amorphous Hf2Er2O7 on Si | ML-r²SCAN with hybrid band edges (remark: a learned potential made the glass; this method failed a lab check; 4f levels left out) | electron tunneling barrier 1.65 eV
double perovskite barium calcium tungstate [Fm-3m] | ML-r²SCAN+U | estimated band gap E_g 3.33 eV